{"formula": "P-4m2 HgCdTe2(112) [zincblende (110)] on Fm-3m CaO(100)", "xc": "ML-r2SCAN+rVV10 with HSE06 band edges", "valence offset (film less substrate) [eV]": 1.44}
{"formula": "Sr3As4(110)/CdSnAs2(110) interface, lattice match 2", "xc": "ML-r2SCAN+rVV10 with HSE06 band edges", "valence offset (film less substrate) [eV]": -0.06}
{"formula": "CuAlTe2(110)/Ga2Te5(121) interface", "xc": "ML-r2SCAN+rVV10 with HSE06 band edges", "valence offset (film less substrate) [eV]": 0.37}
{"formula": "LiTa3O8(110)/AgCd2GaS4(100) interface", "xc": "ML-r2SCAN+rVV10 with HSE06 band edges", "valence offset (film less substrate) [eV]": -2.54}
{"formula": "CaHI(001)/SrWO4(001) interface", "xc": "ML-r2SCAN+rVV10 with HSE06 band edges", "valence offset (film less substrate) [eV]": 1.59}
{"formula": "KCl(100)/MgF2(100) interface", "xc": "ML-r2SCAN+rVV10 with HSE06 band edges", "valence offset (film less substrate) [eV]": 3.23}
{"formula": "ZnCr2O4(100)/rhombohedral CuAlO2(01-12) interface", "xc": "ML-r2SCAN+rVV10 with HSE06 band edges", "valence offset (film less substrate) [eV]": -1.26}
{"formula": "P-3m1 SnS2(0001) on R-3m KSmS2(0001)", "xc": "ML-r2SCAN+rVV10 with HSE06 band edges", "remark": "4f levels left out", "valence offset (film less substrate) [eV]": -1.76}
{"formula": "CaTiO3(010)/PtP2(110) interface", "xc": "ML-r2SCAN+rVV10 with HSE06 band edges", "valence offset (film less substrate) [eV]": -2.40}
{"formula": "Fm-3m CsH(100) on Pm-3m K3OI(110)", "xc": "ML-r2SCAN+rVV10 with HSE06 band edges", "valence offset (film less substrate) [eV]": -0.85}
{"formula": "RbLuS2(0001)/Ga2Se3(010) interface", "xc": "ML-r2SCAN+rVV10 with HSE06 band edges", "valence offset (film less substrate) [eV]": 1.30}
{"formula": "P4/nmm BiOCl(001) on F-43m HoAuSn(110)", "xc": "ML-r2SCAN+rVV10 with HSE06 band edges", "remark": "4f levels left out", "valence offset (film less substrate) [eV]": -3.75}
{"formula": "Nd2S3(100)/GaS(0001) interface", "xc": "ML-r2SCAN+rVV10 with HSE06 band edges", "remark": "4f levels left out", "valence offset (film less substrate) [eV]": -0.13}
{"formula": "Zn2V2O7(110)/Ba4Ta2O9(0001) interface", "xc": "ML-r2SCAN+rVV10 with HSE06 band edges", "valence offset (film less substrate) [eV]": -1.79}
{"formula": "SrO(100)/NdSF(001) interface", "xc": "ML-r2SCAN+rVV10 with HSE06 band edges", "remark": "4f levels left out", "valence offset (film less substrate) [eV]": 1.17}
{"formula": "Lu2Sn2O7(110)/MgO(100) interface, lattice match 2", "xc": "ML-r2SCAN+rVV10 with HSE06 band edges", "valence offset (film less substrate) [eV]": -0.39}
{"formula": "Pn-3m Cu2O(110) on Imma BaPbO3(121)", "xc": "ML-r2SCAN+rVV10 with HSE06 band edges", "valence offset (film less substrate) [eV]": 0.53}
{"formula": "Fm-3m NaH(100) on P4/nmm SrTiN2(001)", "xc": "ML-r2SCAN+rVV10 with HSE06 band edges", "valence offset (film less substrate) [eV]": -1.68}
{"formula": "InGaAs2(001) [zincblende (100)]/Cu2GeSe3(010) interface", "xc": "ML-r2SCAN+rVV10 with HSE06 band edges", "valence offset (film less substrate) [eV]": 0.05}
{"formula": "Cu2O(110)/Ba2ZnN2(001) interface", "xc": "ML-r2SCAN+rVV10 with HSE06 band edges", "valence offset (film less substrate) [eV]": -0.60}
{"formula": "SrCaGe(101)/BeSe(110) interface", "xc": "ML-r2SCAN+rVV10 with HSE06 band edges", "valence offset (film less substrate) [eV]": 2.01}
{"formula": "P-4m2 InGaP2(112) [zincblende (110)] on R-3m Ba3V2O8(0001)", "xc": "ML-r2SCAN+rVV10 with HSE06 band edges", "valence offset (film less substrate) [eV]": 1.06}
{"formula": "PbS(100)/PbI2(0001) [4H polytype] interface", "xc": "ML-r2SCAN+rVV10 with HSE06 band edges", "valence offset (film less substrate) [eV]": 2.22}
{"formula": "ThO2(111)/CoAl2O4(100) interface", "xc": "ML-r2SCAN+rVV10 with HSE06 band edges", "valence offset (film less substrate) [eV]": -0.72}